Properties predicted by machine learning for possibly hypothetical materials (not calculations).

Compound	Symmetry	Case	Method	Ionization energy [eV]
PuAgFrS3(112) surface	Cmcm, orthorhombic	from the bulk band edges	ML-HSE06	5.34
Ni2Bi2S5(0001) surface	P-3, trigonal	from the bulk band edges	ML-HSE06	5.50